Estimates, from a fitted model

Columns: ML-estimated band-gap energy [eV]; ML-estimated bulk modulus [GPa]; ML-estimated thermal conductivity [W/(m K)]
Gd$_3$Pr$_{13}$O$_{24}$ 4.5, 135, 2.16
BiFeTeCl$_4$ 1.6, 18.0, 0.61
SrLiBeSnAs3 0.76, 49.6, 1.79
GeSb$_4$Te$_{6.96}$Se$_{0.04}$ 0.38, 36.0, 0.75
Ba$_{0.3}$Pb$_{2.7}$P$_2$S$_8$ 2.4, 30.0, 0.68
AlTeCuSe 2.3, 63, 2.98
Lu$_{0.87}$Dy$_{0.13}$VO$_4$ 3.7, 142, 6.7
Cs$_3$N 1.0, 10.3, 0.77
Bi$_3$Ag$_8$SbTe$_8$S$_2$ 0.39, 34.4, 0.231
BiCdS$_2$I 1.7, 35.5, 0.58
NaCu(FeO2)3 1.8, 123, 4.23
SnMgAs$_2$ 1.1, 54, 5.6
Mo$_2$Zn$_3$Zr$_4$Y$_6$O$_{26}$ 3.0, 147, 1.54
ScCs$_2$AsO$_5$ 5.0, 51, 1.50
Cd$_{0.926}$Ga$_{0.0066}$Al$_{0.0594}$Se$_{1.008}$ 1.9, 53, 3.13
BaCsAlS3 [Pnma] 4.1, 24.3, 0.78
Li$_{0.0099}$Na$_{0.9801}$IrO$_2$ 1.8, 132, 9.7
Pd$_{0.98}$Pt$_{0.02}$Se$_2$ 0.54, 42.1, 11.9
Fe$_2$Ba$_3$O$_6$ [#139] 2.3, 108, 2.86
Ag$_7$GeSe$_5$Br 1.0, 46.2, 0.246
BaAl3.68Sc0.32Se7 3.0, 34.3, 0.68
Ni$_{0.99}$Mn$_{0.01}$O 3.8, 190, 24.8
GeSb2 0.44, 40.2, 8.8
CuTe$_{32}$N$_8$F$_{16}$ 1.3, 23.6, 0.97